Rough figures, taken from calculations and perturbed at random

With approximate HSE06, we obtain for the Mg_Hf-Sc_Hf pair in monoclinic HfO2 (remark: the host may rearrange around Mg_Hf–Sc_Hf(+2); the host may rearrange around Mg_Hf–Sc_Hf(+1)) a transition level below conduction band (+2/+1) of 5.21 eV.

With approximate HSE06, we obtain for the nearest-neighbour pair of substitutional Al on the Si site and the C-on-N substitution in β-Si3N4 a thermodynamic charge transition level (0/-1) from the valence band of 1.65 eV.

Calculations on the Mg-on-Al substitution as a nearest neighbour of a vacant Al site in wurtzite AlN (P63mc) with approximate HSE06 (remark: Mg_Al–v_Al can rearrange into a lower defect) yield a thermodynamic -1/-2 level above the valence band of 2.35 eV.

Calculations on N on the O sublattice next to one B atom in place of a host Si atom in orthorhombic Si2N2O with approximate HSE06 yield a pair binding energy (B_Si(0) + N_O(+1) → B_Si–N_O(+1)) of 1.63 eV.

With approximate HSE06, we obtain for a complex of magnesium replacing a zinc atom and the zinc vacancy in wurtzite ZnO a binding energy (positive if they attract) (Mg_Zn(0) + v_Zn(-2) → Mg_Zn–v_Zn(-2)) of -0.03 eV.

With approximate HSE06, we obtain for N on O's site in α-quartz GeO2 a transition level for 0/-1 relative to the VBM of 3.45 eV.

Calculations on Al(C) diffusing via V(C) carrying total charge -2 in C (diamond-cubic, unpaired electrons: 1) with approximate r2SCAN (remark: The r2SCAN search in the smaller supercell gave a path whose top lies 0.2 eV above this path's highest saddle in that same cell) yield a long-range migration barrier (in all three dimensions) of 7.1 eV.

With approximate HSE06, we obtain for Be on Si's site next to Mg on Si's site in 4H-SiC a E(-2/-3) − E_VBM of 1.24 eV.

With approximate HSE06, we obtain for the Hf_La-H_i pair in hexagonal La2O3 (P-3m1) (remark: a level of Hf_La–H_i(-2) may be missing) a complex binding energy for total charge -2 of 0.27 eV.

Calculations on mobile interstitial Cu, q = +1 in Al2O3 (C2/m) (θ-phase) with approximate r2SCAN yield a migration barrier (along [0 1 0]) of 0.23 eV.

With approximate HSE06, we obtain for Se substituting for Si and Te on the Si sublattice side by side in c-Si a neutral-state association energy of 1.52 eV.

Calculations on the -1 state of Cl atom at an interstitial site in litharge-type SnO with approximate r2SCAN yield a migration barrier (within the (0 0 1) plane) of 0.08 eV.

Calculations on interstitial K, q = +1 in garnet Y3Al5O12 with approximate r2SCAN (remark: 1 of the search's elastic bands or relaxations gave no result, which could hide a lower path) yield a migration barrier (in all three dimensions) of 0.86 eV.

Calculations on the As_Ga-Zn_Ga complex in zinc-blende GaAs with approximate HSE06 yield a distance of the 0/-1 level below the conduction band of 0.56 eV.

Calculations on the C_O-Ga_Hf pair in HfZrO4 (Pc) (an ordered alloy) with approximate HSE06 yield a transition level above valence band (+3/+1) of 2.69 eV.

Calculations on interstitial He atoms [0] in rhombohedral YOF with approximate r2SCAN yield a migration barrier (within the (0 0 1) plane) of 1.5 eV.

With approximate HSE06, we obtain for Al replacing a Si atom paired with an As atom occupying a Si site in low quartz (SiO2) a ε(0/-2) measured down from the conduction band edge of 2.17 eV.

Calculations on a nearest-neighbor pair of a H_i interstitial and a Te atom occupying an As site in CuAu-I ordered InGaAs2 (P-4m2) (an ordered alloy) with approximate HSE06 (remark: the host may rearrange around Te_As–H_i(0)) yield a +2/0 thermodynamic level (from VBM) of 0.55 eV.

With approximate HSE06, we obtain for diffusing K interstitials carrying total charge +1 in Sc2O3 (bixbyite) an energy barrier for diffusion (excluding formation) (in all three dimensions) of 1.78 eV.

Calculations on Zn substituting for Ga and the O_N substitutional defect on neighbouring sites in wurtzite GaN with approximate HSE06 yield a binding energy with the Fermi level at the conduction band's bottom of 1.15 eV.

With approximate HSE06, we obtain for As on Ge's site next to Bi on Ge's site in germanium a E_B (neutral) of 0.55 eV.

With approximate HSE06, we obtain for the Ga_Mg-Sc_Mg pair in rock-salt MgO a fixed-charge binding energy for Ga_Mg(-1) + Sc_Mg(+1) → Ga_Mg–Sc_Mg(0) of 0.77 eV.

Calculations on a complex of a N_S substitution and a W atom occupying a Mo site in 2H-MoS2 (P63/mmc) with approximate HSE06 yield a binding energy for N_S(-1) + W_Mo(0) → N_S–W_Mo(-1) of -0.07 eV.

With approximate HSE06, we obtain for C on O's site next to Sr on Zr's site in monoclinic ZrO2 (remark: the host may rearrange around C_O(+4)) a binding energy (positive if they attract) (C_O(+4) + Sr_Zr(-2) → C_O–Sr_Zr(+2)) of 2.22 eV.

Calculations on Pd on interstitial sites [0] in BN (P63/mmc) (hexagonal) with approximate r2SCAN yield a migration barrier (within the (0 0 1) plane) of 0.33 eV.

With approximate HSE06, we obtain for the 1NN complex of one H atom in an interstitial position with In at a site normally held by Ga in β-Ga2O3 (C2/m) a binding energy evaluated at the conduction band's bottom of -0.11 eV.

With approximate HSE06, we obtain for the F_O substitutional defect with a vacant Sn site as its nearest neighbour in rutile SnO2 (remark: F_O–v_Sn(+2) can rearrange into a lower defect; the host may rearrange around F_O–v_Sn(+2); a lower state of F_O–v_Sn(+2) may be missing; the host may rearrange around F_O–v_Sn(+1); F_O–v_Sn can rearrange into a lower defect) a thermodynamic charge transition level (+2/+1) from the valence band of 0.8 eV.

Calculations on a Sb_Si substitution beside substitutional phosphorus on the silicon sublattice in zinc-blende SiGe (F-43m) (an ordered alloy) with approximate HSE06 (remark: P_Si(+1) can rearrange into a lower defect) yield a neutral-state association energy of -0.12 eV.

With approximate HSE06, we obtain for a nearest-neighbor pair of yttrium on the zirconium site and an aluminum atom occupying a silicon site in ZrSiO4 (I41/amd) (remark: the host may rearrange around Al_Si–Y_Zr(+1)) a transition level below conduction band (+1/0) of 6.17 eV.

With approximate r2SCAN, we obtain for diffusing P interstitials in the +1 charge state in GaSb (zinc-blende) a migration enthalpy (in all three dimensions) of 0.69 eV.

Calculations on the +2 state of interstitial Zr in ZnSe (F-43m) (zinc-blende, unpaired electrons: 2) with approximate HSE06 (remark: The search reached its limit of time before it had tried every likely hop, so a lower path is likelier than usual; If the spin changes on the way, to 0 unpaired electrons, the barrier in r2SCAN could be as low as 0.74 eV; If the spin changes on the way, to 0 unpaired electrons, the barrier in HSE06 could be as low as 0.90 eV) yield a diffusion barrier (in all three dimensions) of 1.76 eV.

Calculations on hafnium substituting for indium beside a Ge_In substitution in cubic In2O3 with approximate HSE06 yield a binding energy when E_F lies at the conduction band's bottom of -0.32 eV.